Wherever a method is named below, the value is a machine-learned estimate of what it would give, not a calculation or measurement. Some random noise has been added.

The ML-estimated DFT-HSE06 prediction for the incremental binding energy (separate cluster and interstitial minus the combined complex, all neutral) of the Pt interstitial bound to a monovacancy with one Ge substituted in its first shell in diamond cubic Si (Fd-3m) is about 4.76 eV.
Within the ML-estimated DFT-HSE06 approximation, the binding energy for neutral pair from neutral constituents (energy cost of separating the pair) for a defect pair of a vacant Si site and Ni replacing Si in zinc-blende SiGe (ordered alloy phase) takes the value 0.7 eV.
For a Ruᵢ-Na_Si pair in zinc-blende Si₀.₅Ge₀.₅ (an ordered alloy), ML-estimated DFT-HSE06 gives the E_b (positive = bound) for neutral pair from neutral constituents as 2.22 eV.
Method: ML-estimated DFT-HSE06; property: sequential binding energy (energy with which the preformed neutral cluster holds one further neutral interstitial); structure: interstitial N held at a dopant-vacancy complex of composition S4V in Si-I; value: -1.5 eV.
Checked the ML-estimated DFT-HSE06 complex binding energy (> 0 is attractive) for neutral defects for Be on Ge's site next to interstitial H in zinc-blende SiGe (F-43m, an ordered alloy) and got 2.4 eV.
For interstitial Mn next to interstitial Nb in diamond cubic Si (Fd-3m), the ML-estimated DFT-HSE06 binding energy of the complex (> 0 is attractive) for neutral defects is 0.7 eV.
